formula & symmetry & system & theory & remark & result \\
\hline
Cs$_2$TlAsF$_6$ & No. 225 & Ba substituting for Cs & ML-HSE06 hybrid DFT & further charges may be stable & E(+/0) - E$_{VBM}$ 2.75 eV \\
TiTa$_2$C$_2$ & No. 166 & - & ML-r2SCAN, quasi-harmonic to first order & - & α$_V$/3 at 300 K (r2SCAN) 4.9 10⁻⁶/K \\